* Y2Ga6Al3 (space group P-62m, hexagonal): ML-r2SCAN meta-GGA K0 76 GPa
* AgLi2SbSe4 (space group I-42m, tetragonal): ML-r2SCAN meta-GGA K0 33.3 GPa